Approximate values from a learned model for possibly hypothetical materials

At the ML-r²SCAN level, the (11-1) surface plane of Cu2RhSe4 (P2/m) shows a γ_surf of 0.41 J/m2.